Provenance: each value below was estimated by a machine-learned model emulating the named method, and none was calculated or measured. Some random noise has been added.

For the separation energy per unit area (after relaxation, impurity kept on the side that minimizes the energy) for a film of TiN(001) on Ti-ended 312 MAX-type Ti3AlC2(0001) with 11.3 atoms/nm² of Al at the interface (remark: this method has passed no lab check, and failed one on pairs that react), the estimated r2SCAN+rVV10 value is 1.6 J/m2.
The work of separation (relaxed separated slabs minus the joined interface, per unit area, with the impurity on its preferred side) for the Pt(111)/ZnO(11-20) (wurtzite structure) interface after the addition of 1.0e15 atoms/cm² of H (remark: this method failed a lab check: a work of adhesion's change between two substrates), according to estimated r2SCAN+rVV10, is about 1.9 J/m².
Estimated r2SCAN+rVV10 puts the relaxed separation work (lower of the values for leaving the impurity on the film or on the substrate) for Nb(110) on Zr-ended orthorhombic perovskite-type CaZrO3(010) with 1.0e15 atoms/cm² of P between them (remark: this method failed a lab check: a work of adhesion's change between two substrates) at about 0.6 J/m².
Result for Cu(111) on CrB-type VB(101) with Zr at a dose of 1.0e15 cm^-2 where the two meet (remark: not checked against measurements), estimated r2SCAN level, relaxed film-substrate work of separation: 2.82 J/m².
For Ba(110) bonded to rock salt-type TiN(110) with 3.0 atoms/nm² of C in between (remark: not checked against measurements), the estimated r2SCAN relaxed interfacial work of separation is 2.06 J/m².
